{"formula": "orthorhombic BaNpO4", "sg": "Pbcm", "case": "(100) face", "xc": "ML-r2SCAN", "ionization energy [eV]": 4.68}
{"formula": "tetragonal KPb2MgZnV3O12", "sg": "I41/a", "xc": "ML-r2SCAN+U", "remark": "without LO-TO splitting", "highest-frequency Γ mode without LO–TO splitting [cm^-1]": 922}